Machine-learning estimates, not calculations

Compound, System, Method, Binding energy (positive if they attract) (between neutral defects) [eV]
corundum (aluminum(III) oxide), As–Hf complex (As_Al–Hf_Al), ML-predicted hybrid DFT (HSE06), 1.96